Estimated by a model fitted to DFT

Q: What does ML-r2SCAN+rVV10 give for the hexagonal Pm(0001)/tetragonal WB(112) interface?
A: The work of separation is 3.49 J/m^2.

Q: What does ML-r2SCAN+rVV10 give for the hexagonal ZnO(112̄0)/monoclinic YTaO₄(001) interface?
A: The work of separation is 1.99 J/m^2.

Task: estimate the ML-r2SCAN+rVV10 result for Fm-3m CdO(100) on P42/mnm FeF2(110).
Answer: work of separation 1.01 J/m^2

Task: estimate the ML-r2SCAN+rVV10 result for the cubic MgPd(111)/orthorhombic CaTiO₃(010) interface (remark: this method failed a lab check: work of separation).
Answer: work of separation 1.71 J/m^2

Q: What does ML-r2SCAN+rVV10 give for the β-W(110)/tetragonal InGaAs₂(112) [zincblende (110)] interface (remark: this method failed a lab check: work of separation)?
A: The work of separation is 2.88 J/m^2.

Q: What does ML-r2SCAN+rVV10 give for a film of Ca(111) on TiAl-terminated antiperovskite-type Ti₃AlN(111) (remark: this method has passed no lab check, and failed one on pairs that react)?
A: The work of separation is 2.05 J/m^2.

Task: estimate the ML-r2SCAN+rVV10 result for Mo(110) on TiC(110) (rock salt structure) (remark: this method has passed no lab check, and failed one on pairs that react).
Answer: work of separation 5.23 J/m^2

Task: estimate the ML-r2SCAN+rVV10 result for a film of Pb(001) on zabuyelite-type Li₂CO₃(001) (remark: this method failed a lab check: a work of adhesion's change between two substrates).
Answer: work of separation 0.34 J/m^2

Q: What does ML-r2SCAN+rVV10 give for the orthorhombic OsP₂(010)/tetragonal NiSi₃P₄(102) interface?
A: The work of separation is 2.53 J/m^2.

Q: What does ML-r2SCAN+rVV10 give for the fcc Rh(111)/α-BaCu₂S₂(001) interface (remark: this method failed a lab check: work of separation)?
A: The work of separation is 2.67 J/m^2.

Q: What does ML-r2SCAN+rVV10 give for the hexagonal Ti(101̄0)/orthorhombic Cr₃C₂(101) interface?
A: The work of separation is 5.77 J/m^2.

Task: estimate the ML-r2SCAN+rVV10 result for Zr(0001) on V2C(110) (ζ-Fe2N structure) (remark: this method has passed no lab check, and failed one on pairs that react).
Answer: work of separation 4.31 J/m^2

Task: estimate the ML-r2SCAN+rVV10 result for the trigonal SrMg₂Sb₂(101̄1)/orthorhombic GaO₂H(100) interface.
Answer: work of separation 0.61 J/m^2

Q: What does ML-r2SCAN+rVV10 give for the hexagonal Zr₅Si₃(0001)/tetragonal WSi₂(110) interface?
A: The work of separation is 3.9 J/m^2.

Task: estimate the ML-r2SCAN+rVV10 result for P63/mmc Ti3Al(10-10) on P4/mmm FePt(001).
Answer: work of separation 5.24 J/m^2

Q: What does ML-r2SCAN+rVV10 give for Fm-3m TiN(100) on Pnnm NiSb2(101)?
A: The work of separation is 0.95 J/m^2.